Y2Cu2Mg (P4/mbm) by ML-DFT (r2SCAN) => absorption of a small sphere in water (700 to 1350 nm) 5.74 μm²/μm³
CaMgSi10C6(12-32) (R3m), from the bulk band edges by ML-DFT (r2SCAN) => electron affinity 3.42 eV